Calculated results with some random noise added

diamond cubic Si [Fd-3m], Pt in place of one Si atom next to interstitial O / approximate HSE06 / binding energy (positive if they attract) (Pt_Si(0) + O_i(0) → Pt_Si–O_i(0)) 0.51 eV